Neural-network predictions for known or invented materials (not first-principles results):

With ML-DFT-r2SCAN, we obtain for ordered Mg0.5Hg0.5In [P4/mmm, No. 123] a resistivity ρ at 300 K of 10.0 μΩ·cm.
With ML-r2SCAN with HSE06 band edges, we obtain for substitutional N on the O site in TiGe2O6 [C2/c, No. 15] (remark: further charges may be stable) a trap level E_t − E_v (0/1+) of 1.69 eV.
Calculations on Li3P11 [Cm, No. 8] with ML-DD-RSH-CAM yield a predicted bandgap of 2.07 eV.
With ML-r2SCAN+rVV10, we obtain for C19H16N2O4 [P1, No. 1] a shear modulus μ of 5.3 GPa.
Calculations on the zirconium dihydride (101) [I4/mmm]/silver sulfate (011) [Fddd] interface with ML-r2SCAN+rVV10 with HSE06 band edges (remark: this method failed a lab check) yield an n-type barrier height of 0.57 eV.
With ML-r2SCAN+rVV10, we obtain for V2InTe4AuSe4 [P2/m, No. 10] a shear modulus μ of 15.5 GPa.
With ML-DFT-r2SCAN, we obtain for Pb3O2Br2 [C2/m, No. 12] an ion-clamped dielectric constant (r²SCAN) of 5.15.
With ML-DFT-r2SCAN, we obtain for a neutral vacancy on the In sublattice in Ag8AuIn2 [C2/m, No. 12] (indium-rich environment) an energy of formation of 0.94 eV.
Calculations on the PtAl(100) [P2_13]/titanium dioxide (100) [P4_2/mnm] interface with ML-r2SCAN+rVV10 with HSE06 band edges (remark: this method failed a lab check) yield an n-type barrier height of 0.48 eV.
Calculations on ScNbGe [P4/nmm, No. 129] with ML-DFT-r2SCAN yield a shear modulus μ of 50 GPa.
With ML-r2SCAN with hybrid band edges, we obtain for amorphous Al0.8Ge0.2O1.6 on GaN (remark: a learned potential made the glass; this method failed a lab check) an electron barrier from GaN into Al0.8Ge0.2O1.6 of 2.17 eV.
Calculations on Zn(0001) on MoSi2(101) (molybdenum disilicide structure) with ML-r2SCAN+rVV10 (remark: this method failed a lab check) yield a work of interfacial separation per unit area of 1.85 J m-2.